Values estimated by a neural network.

We ran ML-DFT (r2SCAN) on CsCaGeO₃F [P1, triclinic] and found that its electron band mass is 0.48 m_e.

We ran ML-HSE06 with spin-orbit coupling where it matters, over all directions on InBe₂Y₃S₈ [R3, rhombohedral] and found that its electron band mass is 0.78 m_e.

When Rb4CdSb2 [R-3m] is calculated with ML-r2SCAN+rVV10, the electron band mass is 0.252 m_e.

We ran ML-DFT (r2SCAN) on Ag₄KNa₃F₈ [C2/m, monoclinic] and found that its electron band mass is 0.59 m_e.

We ran ML-DFT (r2SCAN) on PdMgTeO₆ [P312, trigonal] and found that its electron band mass is 2.01 m_e.

We ran ML-DFT (r2SCAN) on CrLuOS₂ [C2/m, monoclinic] and found that its electron band mass is 1.40 m_e.

When C₂₈H₂₆N₄NiS₄ [P-1, triclinic] is calculated with ML-r2SCAN+rVV10, the electron band mass is 8.8 m_e.

We ran ML-r2SCAN+rVV10 on (UO2)2(Ba2O4)(OH)2·2H2O [P-1] and found that its electron band mass is 33 m_e.

When Ra3MoN4 [Pmn21] is calculated with ML-DFT (r2SCAN), the electron band mass is 0.78 m_e.

When ZrPaCrO₆ [P-31c, trigonal] is calculated with ML-r2SCAN+U, the electron band mass is 9.8 m_e.

We ran ML-r2SCAN+rVV10 on SAs [Cmc2₁, orthorhombic] and found that its electron band mass is 0.67 m_e.

We ran ML-DFT (r2SCAN) on CdLi₂SiSe₄ [Pmn2₁, orthorhombic] and found that its electron band mass is 0.270 m_e.

We ran ML-DFT (r2SCAN) on IrDyInO₆ [Pmn2₁, orthorhombic] and found that its electron band mass is 2.57 m_e.

When C₂₆H₃₀Br₈O₆W₂ [P-1, triclinic] is calculated with ML-r2SCAN+rVV10, the electron band mass is 10.2 m_e.

When Hg₃As₄O₈ [P2/c, monoclinic] is calculated with ML-r2SCAN+rVV10, the electron band mass is 0.73 m_e.

We ran ML-r2SCAN+rVV10 on Sc₂TeO₂ [Immm, orthorhombic] and found that its electron band mass is 0.86 m_e.

When CuCdZn₃Be₁₅O₂₀ [P2₁2₁2₁, orthorhombic] is calculated with ML-DFT (r2SCAN), the electron band mass is 13.5 m_e.

When Na₆HF₅ [C2/m, monoclinic] is calculated with ML-DFT (r2SCAN), the electron band mass is 1.61 m_e.

When La3TaO7 [Pnma] is calculated with ML-r2SCAN, without spin-orbit coupling, over all directions, the electron band mass is 2.10 m_e.

We ran ML-r2SCAN+U on V₁₅Mg₁₀ThBO₃₆ [P1, triclinic] and found that its electron band mass is 19.4 m_e.

We ran ML-DFT (r2SCAN) on Zn₂PbBaF₈ [I-4, tetragonal] and found that its electron band mass is 1.25 m_e.

When Mg₂K₂TeO₆ [C2/m, monoclinic] is calculated with ML-DFT (r2SCAN), the electron band mass is 0.52 m_e.

When V₂CoBaNa₂O₈ [P-3, trigonal] is calculated with ML-r2SCAN+U, the electron band mass is 4.7 m_e.

We ran ML-r2SCAN+U on MoYSr₂S₆ [P2₁/c, monoclinic] and found that its electron band mass is 0.90 m_e.

We ran ML-DFT (r2SCAN) on Ca2CuNO [Pmm2] and found that its electron band mass is 0.53 m_e.

When UCu₂Rb₂Te₄ [C2/m, monoclinic] is calculated with ML-r2SCAN+rVV10, the electron band mass is 4.0 m_e.

When Sn2NiScO6 [Pc] is calculated with ML-r2SCAN+U, the electron band mass is 0.58 m_e.

When Hf₂TeO₆ [P1, triclinic] is calculated with ML-r2SCAN+rVV10, the electron band mass is 1.39 m_e.

When Hg₄Tl₄I₉Br₃ [Pmma, orthorhombic] is calculated with ML-r2SCAN+rVV10, the electron band mass is 0.51 m_e.

We ran ML-r2SCAN+rVV10 on C₁₇H₁₇N₃O₃ [P-1, triclinic] and found that its electron band mass is 7.5 m_e.

When ZrKCs₂OF₅ [I4mm, tetragonal] is calculated with ML-DFT (r2SCAN), the electron band mass is 0.65 m_e.

When RaS₄O₁₃ [C2/c, monoclinic] is calculated with ML-DFT (r2SCAN), the electron band mass is 0.68 m_e.